Properties predicted by machine learning for real and hypothetical materials (not first-principles results)

Calculations on Rb4Mn3VF20 (Pm) (temperature: 300) with ML-DFT-r2SCAN yield a Tr(κ_L)/3 of the isotopically pure material at 300 K (BTE, r2SCAN functional) of 0.51 W/(m·K).

Calculations on Mg2GeSe4 (I-42m, #121) (at 300 K) with ML-r2SCAN+rVV10 yield an isotopically pure lattice thermal conductivity of 4.7 W/(m·K).

With ML-DFT-r2SCAN, we obtain for PoB4O7 (Pmn21, #31) a Tr(κ_L)/3 of the isotopically pure material at 300 K (BTE, r2SCAN functional) of 15.0 W/(m·K).

Calculations on neodymium arsenate (P6222, #180) (at 300 K) with ML-DFT-r2SCAN yield an isotopically pure lattice thermal conductivity of 4.9 W/(m·K).